AgAlS2 (Pna21), Si on Al's site; an ML model of the study of a defect (r2SCAN, against HSE06's band edges) (remark: further charges may be stable); defect's formation energy in mid-gap, under the growth that favours it 0.47 eV